Within ML-r2SCAN meta-GGA, non-crystalline PTaYOxNy (P:Ta:Y = 85:11:4, O:N = 75:25) (remark: a learned potential made the glass) is found to have a predicted gap with tail states of 2.83 eV.
non-crystalline As82Ge8Si10 was studied in ML-HSE06 hybrid DFT (remark: a learned potential made the glass), where its predicted E_g excluding tail states equals 1.79 eV.
Within ML-r2SCAN+D3, non-crystalline As12Se44Te44 (remark: a learned potential made the glass) is found to have a predicted E_g excluding tail states of 1.12 eV.
Within ML-HSE06 hybrid DFT, amorphous Al45Mg43Si12 oxide (remark: a learned potential made the glass) is found to have a predicted gap with tail states of 4.94 eV.
Within ML-r2SCAN+D3, non-crystalline As33Sb8Se59 (remark: a learned potential made the glass) is found to have a predicted E_g excluding tail states of 1.63 eV.
Within ML-HSE06 hybrid DFT, amorphous As27S73 (remark: a learned potential made the glass) is found to have a predicted E_g excluding tail states of 2.82 eV.
Within ML-HSE06 hybrid DFT, non-crystalline Ge25Se24Te51 (remark: a learned potential made the glass) is found to have a predicted E_g excluding tail states of 1.51 eV.
non-crystalline GeYMgOxNy (Ge:Y:Mg = 50:40:10, O:N = 82:18) was studied in ML-HSE06 hybrid DFT (remark: a learned potential made the glass), where its predicted gap with tail states equals 4.03 eV.
Within ML-HSE06 hybrid DFT, amorphous Si62Sc38 oxide (remark: a learned potential made the glass) is found to have a predicted gap with tail states of 5.60 eV.
Within ML-HSE06 hybrid DFT, amorphous As65Sc24Mg11 oxide (remark: a learned potential made the glass) is found to have a predicted gap with tail states of 4.72 eV.
Within ML-HSE06 hybrid DFT, non-crystalline TaTiOxNy (Ta:Ti = 95:5, O:N = 65:35) (remark: a learned potential made the glass) is found to have a predicted gap with tail states of 3.14 eV.
non-crystalline SiSrTaOxNy (Si:Sr:Ta = 50:40:10, O:N = 60:40) was studied in ML-r2SCAN meta-GGA (remark: a learned potential made the glass), where its predicted gap with tail states equals 2.93 eV.
Within ML-r2SCAN meta-GGA, non-crystalline SrSiOxNy (Sr:Si = 61:39, O:N = 76:24) (remark: a learned potential made the glass) is found to have a predicted gap with tail states of 2.62 eV.
Within ML-r2SCAN+D3, amorphous Sb22As21Se32Te25 (remark: a learned potential made the glass) is found to have a predicted E_g excluding tail states of 1.23 eV.
non-crystalline SiTiOxNy (Si:Ti = 92:8, O:N = 95:5) was studied in ML-HSE06 hybrid DFT (remark: a learned potential made the glass), where its predicted gap with tail states equals 4.26 eV.
non-crystalline Si0.65Sc0.18Ti0.17O1.91 was studied in ML-r2SCAN meta-GGA (remark: a learned potential made the glass), where its predicted gap with tail states equals 3.37 eV.
Within ML-r2SCAN meta-GGA, non-crystalline Sc0.51Si0.39Al0.1O1.695 (remark: a learned potential made the glass) is found to have a predicted gap with tail states of 4.26 eV.
non-crystalline Ga17Ge26S50Se7 was studied in ML-r2SCAN+D3 (remark: a learned potential made the glass), where its predicted E_g excluding tail states equals 2.05 eV.
amorphous Sb18Ge19As17S40Se6 was studied in ML-HSE06 hybrid DFT (remark: a learned potential made the glass), where its predicted E_g excluding tail states equals 2.02 eV.
Within ML-HSE06 hybrid DFT, amorphous Y74Si20Ta6 oxide (remark: a learned potential made the glass) is found to have a predicted gap with tail states of 5.21 eV.
Within ML-r2SCAN meta-GGA, amorphous Al57Si24Sc19 oxynitride with 5% N (remark: a learned potential made the glass) is found to have a predicted gap with tail states of 3.81 eV.
non-crystalline C20Ge22Se58 was studied in ML-HSE06 hybrid DFT (remark: a learned potential made the glass), where its predicted E_g excluding tail states equals 2.33 eV.
Within ML-r2SCAN meta-GGA, non-crystalline SiYOxNy (Si:Y = 81:19, O:N = 65:35) (remark: a learned potential made the glass) is found to have a predicted gap with tail states of 3.59 eV.
Within ML-r2SCAN+D3, non-crystalline As11Sb18Se71 (remark: a learned potential made the glass) is found to have a predicted E_g excluding tail states of 1.21 eV.